{"compound": "Fe0.91Hf0.09 glass", "method": "ML-r2SCAN", "remark": "a learned potential made the glass", "dens. [g/cm3]": 8.6}
{"compound": "Co0.72Au0.18Bi0.1 glass", "method": "ML-r2SCAN", "remark": "a learned potential made the glass", "dens. [g/cm3]": 11.1}
{"compound": "Fe0.45Ni0.44B0.11 glass", "method": "ML-r2SCAN", "remark": "a learned potential made the glass", "dens. [g/cm3]": 8.0}
{"compound": "Ga0.83Sn0.1Te0.07O1.58 glass", "method": "ML-r2SCAN+rVV10", "remark": "a learned potential made the glass", "dens. [g/cm3]": 5.4}
{"compound": "Pb0.62Na0.28Ti0.1O0.96 glass", "method": "ML-r2SCAN+rVV10", "remark": "a learned potential made the glass", "dens. [g/cm3]": 6.9}
{"compound": "aluminum boron oxynitride glass (B/(Al+B) = 0.15, N/(N+O) = 0.29)", "method": "ML-r2SCAN+rVV10", "remark": "a learned potential made the glass", "dens. [g/cm3]": 3.0}
{"compound": "Ge0.31Zn0.26La0.23Si0.2O1.62 glass", "method": "ML-r2SCAN+rVV10", "remark": "a learned potential made the glass", "dens. [g/cm3]": 4.8}
{"compound": "Mo0.68W0.32 glass", "method": "ML-r2SCAN", "remark": "a learned potential made the glass", "dens. [g/cm3]": 12.8}
{"compound": "amorphous B63Ba28Si9 oxide", "method": "ML-r2SCAN+rVV10", "remark": "a learned potential made the glass", "dens. [g/cm3]": 3.5}
{"compound": "amorphous Al59Sr41 oxynitride with 15% N", "method": "ML-r2SCAN+rVV10", "remark": "a learned potential made the glass", "dens. [g/cm3]": 3.7}
{"compound": "Hf0.69Ga0.31O1.84 glass", "method": "ML-r2SCAN+rVV10", "remark": "a learned potential made the glass", "dens. [g/cm3]": 8.3}
{"compound": "Ba0.22B0.48Se0.3 glass", "method": "ML-r2SCAN+rVV10", "remark": "a learned potential made the glass", "dens. [g/cm3]": 4.4}